Surrogate-model predictions

TbZn(111)/Si2N2O(010) / surrogate r2SCAN+rVV10 (remark: this method failed a lab check: work of separation) / separation work 3.3 J m-2
ZrAl3(101)/BaNbO3(110) / surrogate r2SCAN+rVV10 / separation work 1.74 J m-2
Im-3m Nb(111) on Fm-3m K2O(111) / surrogate r2SCAN+rVV10 (remark: this method failed a lab check: work of separation) / separation work 2.09 J m-2
Sn-terminated Zr2SnC(0001) (211 MAX structure) covered by NiAl(110) / surrogate r2SCAN+rVV10 (remark: this method has passed no lab check, and failed one on pairs that react) / ideal work of separation (W_sep) 2.35 J m-2
Mn2Au(103)/Cr3C(011) / surrogate r2SCAN+rVV10 / separation work 3.85 J m-2
VSi2(11−21) (C40 structure) covered by Sr(001) / surrogate r2SCAN+rVV10 (remark: this method has passed no lab check, and failed one on pairs that react) / ideal work of separation (W_sep) 1.58 J m-2
Ge4As2Te7(0001)/SrSb2O6(10-11) / surrogate r2SCAN+rVV10 / separation work 0.38 J m-2
Fm-3m Cu(110) on P-62m TaN(10-10) / surrogate r2SCAN+rVV10 / separation work 3.3 J m-2
CuAu(001)/Pd4Se(100) / surrogate r2SCAN+rVV10 / separation work 3.89 J m-2
Cs2GeF6(111)/cubic C(110) / surrogate r2SCAN+rVV10 / separation work 0.33 J m-2
P213 OsSi(100) on P42/mnm SnO2(100) / surrogate r2SCAN+rVV10 / separation work 2.21 J m-2
PrOCl(001)/HgCdTe2(001) [zincblende (100)] / surrogate r2SCAN+rVV10 / separation work 0.2 J m-2